Neural-network predictions for materials that may not exist

[ML-r2SCAN meta-GGA] KNaLa4Ta2O12 (C2/m, monoclinic): electron effective mass = 2.40 m0
[ML-r2SCAN meta-GGA] Cs2HfO3 (Cmcm): electron effective mass = 0.54 m0
[ML-r2SCAN meta-GGA] Sr2Ga2GeO7 (P21, monoclinic): electron effective mass = 0.39 m0
[ML-r²SCAN+rVV10] Na2KYBr6 (P21/c): electron effective mass = 7.9 m0
[ML-r²SCAN+rVV10] La3OPTe2 (Pnma, orthorhombic): electron effective mass = 0.58 m0
[ML-r2SCAN meta-GGA] Ba4Lu9Sc3H2O21 (Pm, monoclinic): electron effective mass = 2.27 m0
[ML-r²SCAN+U] Si2As2O7 (Fdd2, orthorhombic): electron effective mass = 1.82 m0
[ML-r2SCAN meta-GGA] C9H7ClO2 (P21/c): electron effective mass = 6.2 m0
[ML-r2SCAN meta-GGA] K3NaRh4F16 (Pmma): electron effective mass = 4.5 m0
[ML-r²SCAN+rVV10] InPSeS3 (P1, triclinic): electron effective mass = 0.94 m0
[ML-r2SCAN meta-GGA] MgScGaTiO6 (P2/m, monoclinic): electron effective mass = 2.45 m0
[ML-r²SCAN+rVV10] C14H7N3O6 (P2/c): electron effective mass = 6.4 m0
[ML-r²SCAN+U] barium zinc manganese oxide Ba14ZnMnO16 (Pmmm, orthorhombic): electron effective mass = 0.66 m0
[ML-r²SCAN+rVV10] Rb2TiBr4Cl2 (C2/m): electron effective mass = 2.72 m0
[ML-r²SCAN+U+rVV10] thallium chromium bromide Tl3CrBr6 (P21/c, monoclinic): electron effective mass = 2.38 m0
[ML-r²SCAN+rVV10] C7H4N3PEu (P-1, triclinic): electron effective mass = 2.64 m0
[ML-r²SCAN+U] yttrium manganese vanadium oxide Y3MnVO10 (Cm, monoclinic): electron effective mass = 8.2 m0
[ML-r²SCAN+rVV10] potassium neptunium sulfide K2NpS15 (Cc, monoclinic): electron effective mass = 21.2 m0
[ML-r2SCAN meta-GGA] Ba2Pb(OH)8 (P21/c): electron effective mass = 0.64 m0
[ML-r²SCAN+rVV10] potassium copper titanium telluride K2Cu2TiTe4 (C222, orthorhombic): electron effective mass = 0.88 m0
[ML-r2SCAN meta-GGA] cesium cadmium zinc fluoride CsCdZn2F7 (Imma, orthorhombic): electron effective mass = 0.48 m0
[ML-r2SCAN meta-GGA] Bi14As12S5O34 (Pmmn): electron effective mass = 0.69 m0
[ML-r2SCAN meta-GGA] RbTaTeO6 (C2/m, monoclinic): electron effective mass = 0.77 m0
[ML-r2SCAN meta-GGA] indium aluminum fluoride InAl2F9 (P321, trigonal): electron effective mass = 0.67 m0
[ML-r²SCAN+U] MoP2O6 (C2/c, monoclinic): electron effective mass = 3.7 m0
[ML-r²SCAN+U] Ti4Si3Sn4GeO24 (R-3m, rhombohedral): electron effective mass = 3.5 m0
[ML-r²SCAN+rVV10] C7H7Cl2CuN7 (P-1, triclinic): electron effective mass = 19.1 m0
[ML-r²SCAN+rVV10] Mn6Zn4Sb6S21 (P213, cubic): electron effective mass = 1.87 m0
[ML-r2SCAN meta-GGA] Ca3Ce6GaO6F15 (C2/c): electron effective mass = 16.1 m0
[ML-r²SCAN+rVV10] rubidium magnesium tin selenide Rb2MgSnSe4 (I-42m, tetragonal): electron effective mass = 0.47 m0
[ML-r2SCAN meta-GGA] Mn4SiBi2O13 (R3, rhombohedral): electron effective mass = 2.02 m0
[ML-r²SCAN+rVV10] Ag2LiPSe4 (I-4, tetragonal): electron effective mass = 0.28 m0